Output of a DFT surrogate for possibly hypothetical materials (not calculations).

With an ML model of a learned potential, we obtain for amorphous Se77Si19S4 a mass density (ρ) of 3.43 g/cm^3.

With ML-HSE06, we obtain for Rb8Cr2O7 (rubidium chromium oxide) (P21/c) an optical dielectric constant of 2.96.

Calculations on monolayer WSSe (S side down) on Ti2CCl2 with ML-r2SCAN+rVV10 yield a rigid work of separation of 0.29 J/m^2.

Calculations on GaAg2BO4 (P2/c) with ML-r2SCAN (remark: without LO-TO splitting) yield a highest Γ-point phonon frequency of 1015 cm-1.

With ML-HSEsol, we obtain for Be2Al2Se5 (beryllium aluminum selenide) (P21) an estimated energy band gap of 3.75 eV.

With an ML model of a learned potential, we obtain for amorphous Ge0.65Ta0.35O1.75N0.28 a mass density (ρ) of 4.90 g/cm^3.

Calculations on a Ga(010) contact to ML InSe with ML-r2SCAN+rVV10 with HSE06 band edges (remark: this method failed a lab check) yield an E_c − E_F at the interface of 0.28 eV.

Calculations on the Hf–Ti antisite pair in Ca2HfTiO6 (calcium hafnium titanium oxide) (P21/c) (charge: 0) with ML-r2SCAN yield a formation energy of a close antisite pair of 0.06 eV.